# Learned estimates of DFT results

| Crystal | Functional | Remark | Electron barrier [eV] |
|---|---|---|---|
| WIr/AlSb(110) interface | ML-r2SCAN with HSE06 band edges | this method failed a lab check | 0.89 |